These calculated values have been blurred a little, so none is exact

Q: What does approximate HSE06 give for S on C's site next to Sn on C's site in C (Fd-3m) (remark: S_C–Sn_C(0) has rearranged away from the named sites; the host may rearrange around S_C–Sn_C(0); S_C–Sn_C(0) may not be converged)?
A: The transition level above valence band (+1/0) is 2.56 eV.